Rough figures, taken from calculations and perturbed at random.

Turning to PrPt2 (100) (Fd-3m) grown on KPrS2 (10-14) (R-3m) (remark: this method failed a lab check: work of separation), the approximate r²SCAN+rVV10 W_sep amounts to 1.08 J/m^2.
The approximate r²SCAN+rVV10 W_sep for Cr2AlC (0001) (P63/mmc) grown on Pd3B (010) (Pnma) is 4.08 J/m^2.
Q: What is the approximate r²SCAN+rVV10 W_sep for SiSe2 (100) (Ibam) grown on BaGeO3 (001) (P212121)? A: 0.35 J/m^2.
For CuS (0001) (P63/mmc) grown on AlInP2 (112) (P-4m2) [zincblende (110)] (remark: this method failed a lab check: work of separation), the W_sep expected from approximate r²SCAN+rVV10 is about 1.1 J/m^2.
